Estimates, from a fitted model

# ML-estimated P-wave velocity [km/s]; ML-estimated formation enthalpy [eV per atom]; ML-estimated polycrystalline Young's modulus [GPa]; ML-estimated thermal conductivity [W m⁻¹ K⁻¹]
Fe$_{12}$Mg$_2$As$_7$ is 5.00, -0.22, 125, 2.72
LuNi$_{0.9}$Co$_{0.1}$Sb is 4.46, -0.89, 151, 2.99
Ba$_{0.92}$Ni$_4$Sb$_{8.95}$Sn$_{3.05}$ is 4.21, -0.32, 109, 13.5
Mg$_{1.2}$Zn$_{0.8}$Sn$_{0.2}$Ge$_{0.79}$As$_{0.01}$ is 5.01, -0.25, 94, 3.01
Zr$_2$CTe is 5.6, -1.14, 200, 25.3
ScAgS$_2$ (P$\bar{1}$) is 4.83, -1.43, 73, 1.41
TaCoSr$_3$S$_7$ is 4.31, -1.68, 67, 0.81
Ba$_{0.42}$Ni$_4$Sb$_{9.9}$Sn$_{2.1}$ is 4.20, -0.25, 106, 12.3
Mo$_3$CsSe$_3$ is 2.96, -0.79, 42.6, 1.74
Al0.08In0.92CuSe2 (I-42d) is 4.05, -0.54, 60, 3.50
Ir$_2$Mg$_3$ is 4.49, -0.33, 117, 22.5